Machine-learning estimates (not first-principles results).

We ran ML-r²SCAN on ScTiSbO6 [P21] and found that its valence-band separation Ev1 − Ev2 is 0.112 eV.